Hf₃SnO₈ [C2/c] by ML-r2SCAN meta-GGA → total (electronic + ionic) dielectric constant 19.0
C₄H₄O₃N₂ [P-1] by ML-r2SCAN meta-GGA → total (electronic + ionic) dielectric constant 4.26
CaMoO4 [I41/a] by ML-r2SCANh → total (electronic + ionic) dielectric constant 10.6
Sr₂YGaS₅ [Cmc2₁] by ML-r2SCAN meta-GGA → total (electronic + ionic) dielectric constant 12.6
La3MnGaSe7 [P63] by ML-r2SCAN+rVV10 and HSE06 → total (electronic + ionic) dielectric constant 17.6
NaLa₂GaS₅ [Cmc2₁] by ML-r2SCAN meta-GGA → total (electronic + ionic) dielectric constant 17.0
PrSO₄ [I4₁/amd] by ML-PBEsol+U → total (electronic + ionic) dielectric constant 9.0
tetragonal CaWO₄ by ML-r2SCANh → total (electronic + ionic) dielectric constant 10.2
RbK₂AcI₆ [R3] by ML-r2SCAN and r2SCAN+rVV10 → total (electronic + ionic) dielectric constant 5.47
V₂B₂O₅ [Pna2₁] by ML-r2SCAN+U → total (electronic + ionic) dielectric constant 7.3
BaLa₂VO₆ [P2₁/c] by ML-r2SCAN+U and HSE06 → total (electronic + ionic) dielectric constant 36.1
Ba₂ZrCdB₂O₈ [P-1] by ML-r2SCAN+D4 → total (electronic + ionic) dielectric constant 14.8
BePt₄S₅ [I-4m2] by ML-r2SCAN and r2SCAN+rVV10 → total (electronic + ionic) dielectric constant 11.8
TlW₂O₂Cl₇ [Pmmn] by ML-r2SCAN+U+rVV10 and HSE06 → total (electronic + ionic) dielectric constant 8.1
BeSiN2 [P212121] by ML-r2SCAN meta-GGA → total (electronic + ionic) dielectric constant 8.3
TlCr₃Se₅ [C2/m] by ML-r2SCAN meta-GGA → total (electronic + ionic) dielectric constant 23.7
Ba4Sr3CaO8 [P-1] by ML-r2SCAN and r2SCAN+rVV10 → total (electronic + ionic) dielectric constant 33.3
RbRaAs [F-43m] by ML-r2SCAN and r2SCAN+rVV10 → total (electronic + ionic) dielectric constant 12.5
FeBiO₃ [C2/c] by ML-r2SCAN+U and HSE06 → total (electronic + ionic) dielectric constant 48.9
ScKSeS [P2₁] by ML-r2SCAN meta-GGA → total (electronic + ionic) dielectric constant 13.3
CuYO(AsO4) [Fmm2] by ML-r2SCAN and HSE06 → total (electronic + ionic) dielectric constant 10.3
Nd₃Sb₅O₁₂ [I-43m] by ML-r2SCAN meta-GGA → total (electronic + ionic) dielectric constant 18.3
GePSe [C2/m] by ML-r2SCAN and r2SCAN+rVV10 → total (electronic + ionic) dielectric constant 10.7
Lu₆Si₄O₁₇ [P2/c] by ML-r2SCAN meta-GGA → total (electronic + ionic) dielectric constant 9.7
CsAg2VSe3S [Ama2] by ML-r2SCAN meta-GGA → total (electronic + ionic) dielectric constant 7.9
LiBa₂B₅O₁₀ [P2₁/m] by ML-r2SCAN meta-GGA → total (electronic + ionic) dielectric constant 8.2
Cu2Al2TeSe3 [C2] by ML-HSE06 hybrid DFT → total (electronic + ionic) dielectric constant 8.6
Sr₃Ti₃Zn₉Si₅O₂₈ [P-62c] by ML-r2SCANh → total (electronic + ionic) dielectric constant 16.0
PdAl₂Si₄O₁₂ [C2] by ML-r2SCAN+U and HSE06 → total (electronic + ionic) dielectric constant 4.74
Ba₂GaNbO₆ [Fm-3m] by ML-r2SCAN meta-GGA → total (electronic + ionic) dielectric constant 30.9
Ba₄Zr₂Tl₃Bi₃C₆O₂₆ [C2/m] by ML-r2SCANh → total (electronic + ionic) dielectric constant 26.4
Ra2LaTaO6 [C2/m] by ML-r2SCAN meta-GGA → total (electronic + ionic) dielectric constant 42.0